Read every value below as a machine-learned estimate of what the stated method would give, not as a calculation or measurement. Some random noise has been added.

ML-predicted r²SCAN+rVV10 | an interface holding hydrogen at a dose of 6.3e14 cm^-2 between CuPd(110) and WO3(010) (remark: this method failed a lab check: a work of adhesion's change between two substrates) | work of separation (relaxed separated slabs minus the joined interface, per unit area, with the impurity on its preferred side) | 0.55 J m-2
For Cu(111) on Ni2Si(210) with oxygen at a coverage of 2/3 ML trapped beneath the film (remark: this method has passed no lab check, and failed one on pairs that react), we find the ML-predicted r²SCAN+rVV10 relaxed film-substrate work of separation to be about 1.2 J m-2.
Checked the ML-predicted hybrid DFT (HSE06) complex binding energy (positive = bound) for neutral pair from neutral constituents for a defect pair of W incorporated on the Be sublattice and a vacant O site (W_Be–Va_O) in bromellite (beryllium oxide) and got about 1.78 eV.
Modelling As_{Zn}–Cr_{In} in IGZO (P2/m, modeled as an ordered alloy) with ML-predicted hybrid DFT (HSE06), one finds that the pair binding energy for neutral defects (positive means attraction) is 0.42 eV.
Within the ML-predicted r²SCAN+rVV10 approximation, the relaxed adhesion energy (work per area to split the interface, minimized over which surface keeps the impurity) for the interface between Bi(0001) and ZrSiO4(101) containing 9.5 aluminum atoms per square nanometre (remark: this method failed a lab check: a work of adhesion's change between two substrates) takes the value 1.0 J m-2.
The table lists the ML-predicted DFT (r2SCAN) bulk-to-interface segregation energy for sulfur on a host lattice site at the interface that SiGe(001) forms with Y2O3 (remark: an idealized interface; a learned potential made the glass) as -2.34 eV.
As for an interface holding carbon at 0.31 monolayer coverage between Ru(0001) and C54-type TiSi2(010) (remark: this method has passed no lab check, and failed one on pairs that react), the relaxed film-substrate work of separation with ML-predicted r²SCAN+rVV10 comes out at about 4.24 J m-2.
For the energy of segregation (dopant at the optimal interface site minus dopant in the semiconductor) of an interface between Al0.6Ti0.4O1.7 and Si(001) containing substitutional arsenic on the Si site (remark: an idealized interface; a learned potential made the glass), ML-predicted DFT (r2SCAN) yields -0.37 eV.
Going by ML-predicted r²SCAN+rVV10, the relaxed separation energy per unit area for an interface holding an amount of chlorine equivalent to 0.29 ML between NiAl(110) and HfSi2(101) (remark: this method has passed no lab check, and failed one on pairs that react) should be 0.7 J m-2.
Result for an interstitial lithium atom sitting between the Zr5Si3 (Mn5Si3 type) film and the Si(111) surface (remark: an idealized interface), ML-predicted DFT (r2SCAN) level, best-site segregation energy: -0.49 eV.
For a layer of Co(0001) on a substrate of Al-terminated V2AlC(0001) with oxygen at an areal density of 11.9 nm^-2 sandwiched between them (remark: this method has passed no lab check, and failed one on pairs that react), we find the ML-predicted r²SCAN+rVV10 relaxed adhesion energy (work per area to split the interface, minimized over which surface keeps the impurity) to be about 1.41 J m-2.
Here the relaxed adhesion energy (work per area to split the interface, minimized over which surface keeps the impurity) for a film of Pb(111) on La2SiO5(100) with 1.1e15 boron atoms per square centimetre at the interface (remark: this method failed a lab check: a work of adhesion's change between two substrates) is given by ML-predicted r²SCAN+rVV10 as 1.05 J m-2.
